Calculated results with some random noise added

baddeleyite-type HfO₂, H-N pair (Hᵢ–Nᵢ)
functional: approximate hybrid DFT (HSE06)
remark: H_i–N_i can rearrange into a lower defect
transition level above valence band (+2/0): 2.46 eV

alpha-quartz SiO2 (P3221), B on Si's site next to interstitial Na
functional: approximate hybrid DFT (HSE06)
remark: the host may rearrange around B_Si–Na_i(-2); some electrons of B_Si–Na_i(-2) may be the host's own
transition level above valence band (0/-2): 7.51 eV

4H-SiC, vacancy-vacancy pair (VC–VSi)
functional: approximate hybrid DFT (HSE06)
transition level above valence band (-2/-3): 2.47 eV